Calculated results with some random noise added

Ni (space group Fm-3m), germanium hopping via vacancies, fcc, on Ni's site, paired with a vacancy of Ni | approximate r2SCAN | migration barrier (in all three dimensions) 1.21 eV
Si (space group Fd-3m), Co_int [+1], diamond-cubic, unpaired electrons: 2 | approximate r2SCAN | kinetic barrier to long-range diffusion (in all three dimensions) 0.65 eV